amorphous Cu79P14Sr7 oxide | ML-r²SCAN+rVV10 (remark: a learned potential made the glass) | average coordination number of the cations: 4.66
Si0.83Zr0.17O1.021N0.653 glass | ML-r²SCAN+rVV10 (remark: a learned potential made the glass) | average coordination number of the cations: 4.26
amorphous Zn39Sn38In23 oxide | ML-r²SCAN+rVV10 (remark: a learned potential made the glass) | average coordination number of the cations: 5.25
71GeO2-29MgO glass (mol%) | ML-r²SCAN+rVV10 (remark: a learned potential made the glass) | average coordination number of the cations: 4.49
52Nb2O5-48La2O3 glass (mol%) | ML-r²SCAN+rVV10 (remark: a learned potential made the glass) | average coordination number of the cations: 6.54
25Ta2O5-48.8ZrO2-26.2GeO2 glass (mol%) | ML-r²SCAN+rVV10 (remark: a learned potential made the glass) | average coordination number of the cations: 5.69
amorphous Sn64Zn20Ga16 oxide | ML-r²SCAN+rVV10 (remark: a learned potential made the glass) | average coordination number of the cations: 5.42
88.8BaO-7Al2O3-4.3HfO2 glass (mol%) | ML-r²SCAN+rVV10 (remark: a learned potential made the glass) | average coordination number of the cations: 5.60
amorphous Al38Ga26La22Zr14 oxide | ML-r²SCAN+rVV10 (remark: a learned potential made the glass) | average coordination number of the cations: 5.28
94ZrO2·6SiO2 glass | ML-r²SCAN+rVV10 (remark: a learned potential made the glass) | average coordination number of the cations: 6.41
amorphous Al82Sc11Fe7 oxynitride with 50% N | ML-r²SCAN+rVV10 (remark: a learned potential made the glass) | average coordination number of the cations: 4.35
76.7HfO2-13.5ZrO2-3.6Y2O3-6.2TiO2 glass (mol%) | ML-r²SCAN+rVV10 (remark: a learned potential made the glass) | average coordination number of the cations: 6.43
43.9Al2O3-56.1CaO glass (mol%) | ML-r²SCAN+rVV10 (remark: a learned potential made the glass) | average coordination number of the cations: 4.89
amorphous Bi35W25Zn21In19 oxide | ML-r²SCAN+rVV10 (remark: a learned potential made the glass) | average coordination number of the cations: 5.15
amorphous Si75B13P12 oxide | ML-r²SCAN+rVV10 (remark: a learned potential made the glass) | average coordination number of the cations: 3.89
74.2SiO2-25.8K2O glass (mol%) | ML-r²SCAN+rVV10 (remark: a learned potential made the glass) | average coordination number of the cations: 5.00